Estimated by a model fitted to DFT

According to estimated r2SCAN, P migration by the interstitial mechanism in HfO2 (P21/c) (monoclinic, charge +1) has an energy barrier for diffusion (excluding formation) of 2.57 eV. At the ML-estimated HSE06 level, Ag occupying one In site and P at a site normally held by Zn side by side in InGaZnO4 (P2/m) (an ordered alloy) shows a stabilization energy of the pair in Ag_In(-1) + P_Zn(+3) → Ag_In–P_Zn(+2) of 1.22 eV. According to estimated HSE06, the 1NN complex of C substituting for Al with substitutional Fe on the Al site in alpha-Al2O3 (R-3c) (remark: shallow levels aren't counted) has a transition level for +1/0 relative to the VBM of 3.5 eV. According to ML-estimated r2SCAN, Fe interstitial [+1] in MgO (Fm-3m) (rock-salt) has a kinetic barrier to long-range diffusion of 0.41 eV. According to surrogate HSE06, Fe on the Ga sublattice as a nearest neighbour of the Cu-on-Ga substitution in wurtzite GaN (remark: shallow levels aren't counted) has a CBM-referenced depth of ε(-1/-2) of 1.26 eV. At the estimated r2SCAN level, mobile interstitial Ga in the 0 charge state in BeO (wurtzite) shows a migration enthalpy of 1.08 eV. At the surrogate HSE06 level, Ga substituting for N paired with a Ta atom occupying a B site in h-BN (P63/mmc) shows a binding energy when E_F lies at the valence band's top of 0.15 eV. At the surrogate HSE06 level, the F_O-Mn_i complex in hexagonal La2O3 shows a binding energy (positive if they attract) (between neutral defects) of 1.03 eV. At the surrogate r2SCAN level, interstitial Nb [+3] in GeO2 (rutile) shows an activation energy for migration of 1.76 eV. According to estimated HSE06, a nearest-neighbor pair of Ca at an In site and substitutional C on the In sublattice in bixbyite In2O3 has a binding energy associated with C_In(+2) + Ca_In(0) → C_In–Ca_In(+2) of 1.17 eV. At the estimated HSE06 level, the B_Si-Be_i complex in silicon shows a binding energy of the complex formed via B_Si(-1) + Be_i(+1) → B_Si–Be_i(0) of 0.71 eV. According to ML-predicted HSE06, C in place of one O atom next to an extra, interstitial Mn atom in monoclinic ZrO2 has an energy released by the reaction C_O(-2) + Mn_i(-1) → C_O–Mn_i(-3) of 0.04 eV. At the surrogate HSE06 level, interstitial As diffusion in Si2N2O (Cmc21) (orthorhombic, charge 0) shows a migration barrier of 0.79 eV. At the ML-HSE06 level, substitutional Li on the In site paired with Be occupying one Ga site at nearest-neighbour distance in In0.5Ga0.5As, with In and Ga in alternate (001) planes (the real alloy is mostly random) (remark: shallow levels aren't counted) shows a ε(-2/-3) − E_V of 0.63 eV. According to estimated HSE06, migration of the vanadium interstitial in lithium metatantalate (R3c, rhombohedral) (rhombohedral, charge state +2) has a migration barrier of 2.28 eV. At the ML-r2SCAN level, Cd on the C site paired with a C vacancy in the 0 charge state in C (Fd-3m) (diamond-cubic) shows a hopping barrier for long-range diffusion of 8.9 eV.